Estimates from a network trained on simulations for real and hypothetical materials (not first-principles results)

ML-r²SCAN run on HfO₂–crystalline Ni₃Ru interface (remark: a learned potential made the glass) finished: unrelaxed Wad = 1.57 J/m²
ML-r²SCAN run on Au3Hf on amorphous HfO2 (remark: a learned potential made the glass) finished: unrelaxed Wad = 2.27 J/m²